Estimates, from a fitted model

# ML-estimated coefficient of thermal conductivity [W m⁻¹ K⁻¹]; ML-estimated heat of formation [eV/at.]; ML-estimated T_m [K]; ML-estimated characteristic Debye temperature [kelvin]
K₃Bi₂I₆Cl₃ 0.276 -1.12 754 126
GeCrO₃ 8.3 -2.08 1792 528
Ba₀.₄₄Sr₀.₅₆SnO₃ 3.77 -2.59 2081 519
SrCu₃Ir₄O₁₂ 4.45 -1.11 1514 387
Sn₀.₉₉₉Tm₀.₀₀₁MoO₄ 7.4 -1.95 1640 529
Mg2Ge0.07Si0.93 5.1 -0.23 1338 570
Ag3GeMg7 29.5 -0.21 910 304
AlPSeS₃ 2.54 -0.70 937 243
BaMg(SiO₃)₂ 2.54 -3.32 1675 475
Y₂Er₂Lu₂Si₆O₂₁ 4.06 -3.56 2126 501
Ba₀.₂Sr₀.₈SnO₃ 3.20 -2.60 2074 519
Mg₈Sn₃Si 3.84 -0.26 1129 385
Ca4GdB3Se10 1.00 -1.35 1220 226
HfNiSb 11.0 -0.67 1785 284
ZrSe₂O₈ 3.37 -1.56 1022 379
orthorhombic Mg₅Al₂Sb₆ [Pbam] 2.61 -0.35 1019 244